Machine-learning estimates, not calculations

Q: What does ML-HSE06 give for the (Zn_Si + Re_Si) complex in alpha-quartz SiO2 (P3221, #154)?
A: The association energy (positive if bound) for neutral pair from neutral constituents is 5.34 eV.

Task: estimate the ML-HSE06 result for Sr on Mo's site next to interstitial F in 2H-MoS2 (P63/mmc).
Answer: association energy (positive if bound) for neutral pair from neutral constituents 1.24 eV

Task: estimate the surrogate HSE06 result for the (Fe_i + Cl_O) complex in bixbyite Sc2O3.
Answer: association energy (positive if bound) for Cl_O⁻ + Fe_i⁰ -> (Cl_O-Fe_i)⁻ 0.72 eV

Task: estimate the ML-predicted HSE06 result for the (Li_i + V_N) complex in wurtzite GaN.
Answer: association energy (positive if bound) for V_N⁰ + Li_i⁺ -> (V_N-Li_i)⁺ 0.51 eV